A machine-learned model estimated all of the following values to approximate the stated functional; they are not calculations or measurements. Some random noise has been added.

The segregation energy (negative when the best interface site is more stable than a site inside the semiconductor) that surrogate r2SCAN assigns to one Zn atom in an interstitial position at the junction of tungsten digermanide and silicon(111) (remark: an idealized interface) is -1.57 eV.
The predicted dopant segregation energy (best interface site relative to the semiconductor interior, negative if the interface is preferred) for Sb on the Si sublattice at the interface of titanium on silicon(110) (remark: an idealized interface), using surrogate r2SCAN, is -1.14 eV.
With the surrogate r2SCAN functional, the energy of segregation (dopant at the optimal interface site minus dopant in the semiconductor) for substitutional P at the interface that silicon(111) forms with Zr5Ge3 (remark: an idealized interface) works out to -0.6 eV.
According to surrogate r2SCAN, the segregation energy per atom (most stable interface position minus a position inside the semiconductor) for one Ti atom in an interstitial position at the a-In0.9P0.1O1.6/silicon(100) interface (remark: an idealized interface; a learned potential made the glass) equals -2.4 eV.
What does surrogate r2SCAN give for the segregation energy (energy change on moving the dopant from inside the semiconductor to its most stable interface site) of an interface between ZrNi2Ga (relaxed from COD 1522464) and germanium(110) containing an interstitial Mo atom (remark: an idealized interface)? -3.9 eV.
The surrogate r2SCAN number for the bulk-to-interface transfer energy (dopant energy at the best interface site minus that in the semiconductor) of one Mg atom in place of a host Si atom at the interface between sodium and silicon(100) (remark: an idealized interface) is about -1.9 eV.
Surrogate r2SCAN | europium on SiGe(100) with substitutional N at the interface (remark: an idealized interface) | minimum segregation energy (interface minus semiconductor interior, at the most favourable site) | -4.8 eV
For an extra Ni atom between lattice sites at an interface site in the Zr3Si2/germanium(110) stack (remark: an idealized interface), the segregation energy (energy change on moving the dopant from inside the semiconductor to its most stable interface site) at the surrogate r2SCAN level of theory is -2.24 eV.
